Compound  Space group  Case  Theory  Remark  Result
CaIn2O4  P21  -  ML-r2SCAN+rVV10  -  ε_s 13.9
NaBi3Se5  C2/c  -  ML-DFT (r2SCAN)  -  high-frequency dielectric constant ε_∞ (r2SCAN) 13.3
Y4Ga2O9  P21/c  -  ML-r2SCAN0  without LO-TO splitting  highest optical phonon frequency at Γ 825 1/cm
Mg3Nb on amorphous HfO2 with 2 O/nm² between them  -  -  ML-DFT (r2SCAN)  a learned potential made the glass  work of separation with slabs frozen at the interface geometry 2.57 J m⁻²
cubic FeCo(110)/cubic CoAl2O4(111) stack  -  -  ML-r2SCAN+rVV10  this method failed a lab check  work of separation 1.83 J m⁻²
ThOsAs3  #57  -  ML-DFT (r2SCAN)  -  bulk modulus 136 GPa
V2CuBi2O9  P-1  V and Bi on each other's sites, charge: 0  ML-DFT (r2SCAN)  -  ΔE for site exchange of a nearby atom pair 3.09 eV
cubic NaBr(100) covered by tetragonal ZnF2(110), coincidence cell 3  -  -  ML-r2SCAN+rVV10 with HSE06 band edges  -  valence band step from NaBr to ZnF2 -2.51 eV